Predictions of a model fitted to DFT for possibly hypothetical materials (not calculations)

We ran ML-r2SCAN on the V_Y⁰ defect in Y2CoOs3Si4 in P-4m2, tetragonal and found that its net magnetic moment of the vacancy supercell relative to the pristine supercell is 0.003 μ_B.

We ran ML-r2SCAN on the V_Sn⁰ defect in RhSn in Pm-3m, cubic and found that its net magnetic moment of the vacancy supercell relative to the pristine supercell is -0.307 μ_B.